At the ML-r2SCANh level, Ac₆Zr₃Ga₆Si₁₂S₆N₂₈ (space group C2/m) shows a total (electronic + ionic) dielectric constant of 17.3.
At the ML-B3LYP level, CaMg₃Si₂O₈ (space group I4̄m2) shows a total (electronic + ionic) dielectric constant of 9.2.
According to ML-hybrid DFT (HSE06), Cu₂Ti₃Nb₂O₁₂ (space group C2) has a total (electronic + ionic) dielectric constant of 20.3.
According to ML-r2SCAN+U and HSE06, Sm₇Mo₇O₃₀ (space group R3̄) has a total (electronic + ionic) dielectric constant of 24.7.
At the ML-DFT (r2SCAN) level, Ba₂In₂O₅ (space group Pbam) shows a total (electronic + ionic) dielectric constant of 17.3.
According to ML-r2SCAN+U and HSE06, BaMnWO6 (space group P312) has a total (electronic + ionic) dielectric constant of 16.9.
At the ML-DFT (r2SCAN) level, Sr₃Ca₃Bi₄O₁₂ (space group R3̄c) shows a total (electronic + ionic) dielectric constant of 13.4.
At the ML-DFT (r2SCAN) level, Ge₃N₄ (space group P6̄) shows a total (electronic + ionic) dielectric constant of 9.8.